ML-HSE06+SOC predicts that the junction between In0.1875Ga0.8125As and GaAs0.8125Sb0.1875, coherently strained to (001)-oriented Al0.9375Ga0.0625As (remark: this method failed a lab check) has a valence band step from GaAs0.8125Sb0.1875 to In0.1875Ga0.8125As of -0.22 eV.

ML-HSE06+SOC gives the junction between AlAs0.375P0.625 and In0.4375Ga0.5625As0.1875P0.8125, coherently strained to (001)-oriented GaP (remark: this method failed a lab check) a valence band step from In0.4375Ga0.5625As0.1875P0.8125 to AlAs0.375P0.625 of -0.60 eV.

ML-HSE06+SOC gives the junction between CdTe and Cd0.875Mg0.125Te, coherently strained to (001)-oriented CdS0.25Te0.75 (remark: this method failed a lab check) a valence band step from Cd0.875Mg0.125Te to CdTe of 0.09 eV.

ML-HSE06+SOC predicts that the junction between In0.3125Ga0.6875As0.0625Sb0.9375 and In0.25Al0.5625Ga0.1875As, coherently strained to (001)-oriented In0.75Al0.25As (remark: this method failed a lab check) has a valence band step from In0.25Al0.5625Ga0.1875As to In0.3125Ga0.6875As0.0625Sb0.9375 of 0.96 eV.

ML-HSE06+SOC gives the junction between Al0.875Ga0.125N and Mg0.125Zn0.875O, coherently strained to (0001)-oriented Al0.3125Ga0.6875N (remark: this method failed a lab check) a valence band step from Mg0.125Zn0.875O to Al0.875Ga0.125N of -0.57 eV.

ML-HSE06+SOC gives the junction between Al0.25Ga0.75As0.375P0.625 and In0.3125Al0.6875As, coherently strained to (110)-oriented GaAs (remark: this method failed a lab check) a valence band step from In0.3125Al0.6875As to Al0.25Ga0.75As0.375P0.625 of -0.14 eV.

ML-HSE06+SOC gives the junction between GaAs0.75Sb0.25 and In0.75Ga0.25As0.875P0.125, coherently strained to (001)-oriented InP (remark: this method failed a lab check) a valence band step from In0.75Ga0.25As0.875P0.125 to GaAs0.75Sb0.25 of 0.29 eV.

ML-HSE06+SOC gives Al0.1875Ga0.8125N/In0.125Ga0.875N on AlN(0001) (remark: this method failed a lab check) a valence band step from In0.125Ga0.875N to Al0.1875Ga0.8125N of -0.40 eV.

ML-HSE06+SOC predicts that the junction between Al0.875Ga0.125As0.5625P0.4375 and InP, coherently strained to (001)-oriented GaAs (remark: this method failed a lab check) has a valence band step from InP to Al0.875Ga0.125As0.5625P0.4375 of -0.32 eV.

ML-HSE06+SOC gives the junction between GaAs0.6875P0.1875Sb0.125 and InP, coherently strained to (110)-oriented In0.75Al0.25P0.9375Sb0.0625 (remark: this method failed a lab check) a valence band step from InP to GaAs0.6875P0.1875Sb0.125 of 0.56 eV.

ML-HSE06+SOC gives the junction between In0.25Al0.125Ga0.625As and GaAs0.5Sb0.5, coherently strained to (001)-oriented GaAs (remark: this method failed a lab check) a valence band step from GaAs0.5Sb0.5 to In0.25Al0.125Ga0.625As of -0.61 eV.

ML-HSE06+SOC gives the junction between In0.5625Al0.0625Ga0.375As and Si0.5Ge0.5, coherently strained to (001)-oriented GaAs (remark: this method failed a lab check) a valence band step from Si0.5Ge0.5 to In0.5625Al0.0625Ga0.375As of -0.03 eV.

ML-HSE06+SOC predicts that AlAs0.25Sb0.75/Al0.1875Ga0.8125Sb on InAs0.5P0.5(001) (remark: this method failed a lab check) has a valence band step from Al0.1875Ga0.8125Sb to AlAs0.25Sb0.75 of -0.57 eV.

ML-HSE06+SOC predicts that Ge/In0.625Al0.3125Ga0.0625As on InP(001) (remark: this method failed a lab check) has a valence band step from In0.625Al0.3125Ga0.0625As to Ge of 0.77 eV.

ML-HSE06+SOC predicts that Si0.09375Ge0.90625/Al0.6875Ga0.3125As on Al0.6875Ga0.3125As(110) (remark: this method failed a lab check) has a valence band step from Al0.6875Ga0.3125As to Si0.09375Ge0.90625 of 1.00 eV.

ML-HSE06+SOC predicts that InAs0.9375Sb0.0625/Al0.1875Ga0.8125Sb on InP(001) (remark: this method failed a lab check) has a valence band step from Al0.1875Ga0.8125Sb to InAs0.9375Sb0.0625 of -0.52 eV.

ML-HSE06+SOC gives the junction between Hg0.4375Mg0.5625S0.4375Te0.5625 and In0.125Ga0.875Sb, coherently strained to (001)-oriented InAs (remark: this method failed a lab check) a valence band step from In0.125Ga0.875Sb to Hg0.4375Mg0.5625S0.4375Te0.5625 of -1.09 eV.

ML-HSE06+SOC predicts that the junction between Al0.75Ga0.25Sb and CdSe, coherently strained to (001)-oriented InP (remark: this method failed a lab check) has a valence band step from CdSe to Al0.75Ga0.25Sb of 1.38 eV.

ML-HSE06+SOC predicts that the junction between Si0.96875Ge0.03125 and MgS, coherently strained to (001)-oriented GaSb (remark: this method failed a lab check) has a valence band step from MgS to Si0.96875Ge0.03125 of 2.10 eV.

ML-HSE06+SOC gives the junction between Si0.8125Ge0.0625Sn0.125 and Si, coherently strained to (001)-oriented Si0.5Ge0.5 (remark: this method failed a lab check) a valence band step from Si to Si0.8125Ge0.0625Sn0.125 of 0.30 eV.

ML-HSE06+SOC predicts that the junction between GaSb and In0.1875Al0.375Ga0.4375As0.75Sb0.25, coherently strained to (001)-oriented InP (remark: this method failed a lab check) has a valence band step from In0.1875Al0.375Ga0.4375As0.75Sb0.25 to GaSb of 0.78 eV.

ML-HSE06+SOC gives Al0.125Ga0.875As0.375Sb0.625/Si0.9375Sn0.0625 on Sn(001) (remark: this method failed a lab check) a valence band step from Si0.9375Sn0.0625 to Al0.125Ga0.875As0.375Sb0.625 of 0.13 eV.

ML-HSE06+SOC predicts that the junction between AlSb and In0.25Al0.75As0.5Sb0.5, coherently strained to (110)-oriented InP (remark: this method failed a lab check) has a valence band step from In0.25Al0.75As0.5Sb0.5 to AlSb of 0.33 eV.

ML-HSE06+SOC predicts that Si0.375Ge0.625/Si0.3125Ge0.6875 on GaAs(001) (remark: this method failed a lab check) has a valence band step from Si0.3125Ge0.6875 to Si0.375Ge0.625 of -0.03 eV.